A fitted model's guesses for possibly hypothetical materials (not first-principles results).

When Sn2PdRh2S2 (space group P-42m) is calculated with ML-DFT (r2SCAN), the estimated energy band gap is 0.00 eV. We ran ML-DFT (r2SCAN) on Cu2 In2 Rh2 Sc1 Y1 (space group P6_3/mmc) and found that its estimated energy band gap is 0.00 eV. When Al4 Cu1 Rh1 Y2 (space group Amm2) is calculated with ML-DFT (r2SCAN), the estimated energy band gap is 0.00 eV. We ran ML-r2SCAN+rVV10 on Rb3Ce2BiSe6 (space group C2/m) and found that its estimated energy band gap is 1.05 eV.